Estimates, from a fitted model

For each compound: ML-estimated average volume per atom [Å³]; ML-estimated Debye temperature [K]; ML-estimated highest optical phonon frequency [cm-1]; ML-estimated shear modulus [GPa]
Ho4NiAg, 24.7 180 173 21.0
KCrPO6, 14.41 320 1208 16.0
K2VAs2Se7, 27.8 160 346 8.8
Zr2Sb2S, 23.1 280 308 39.8
PrMg2Cu4, 17.28 290 277 32.2
Be5Ni, 8.22 880 777 107
H10PtC2N, 9.02 260 3483 7.9
NaH4BrS2 [P21/c], 18.39 190 2584 4.69
Dy3Al5O12, 10.84 640 873 111
Cd2SO3F2 [Pnma], 14.11 250 1002 17.8
Cs5Dy3V6Cr3O31, 17.31 280 1038 21.7
K8SiSb4, 37.8 170 353 7.6
Na0.2Li0.8NbO3, 10.96 530 878 63
BaNa3PCS7 [P2_1/m], 23.6 230 998 11.9
Ti3NbCr3O4 [Pna2_1], 11.67 550 578 100
H10ZnSe2Rh4, 9.68 310 1776 30.1
Ca1.54Sm0.46CoO4, 12.38 450 689 57
Tl5Ag14Se10, 23.1 130 178 11.3
AgC6O3F3H4, 11.05 240 3010 6.7
K3ErRhI9, 39.6 110 201 6.4
GdNiGe [P4/nmm], 18.28 280 242 49.7
KVH2N2O9, 12.26 290 2478 10.9
YbFe2Ga2, 16.56 290 267 43.8
Sb2Cu2P12O7, 17.71 350 773 30.1
EuHg5 [P6/mmm], 25.1 130 132 15.6
Tb4SeN2O2, 17.91 300 647 53
ErPPd, 17.50 290 285 61
HgGe2Cl2O2, 21.3 180 739 12.0
PBi0.96Sb0.04Se2O8, 14.02 290 1060 26.5
AlBiH9C3Cl3, 14.66 180 2919 4.94
Ba2FeOsO6, 13.22 390 723 69
CoYbH2SeO7, 11.12 360 1885 33.1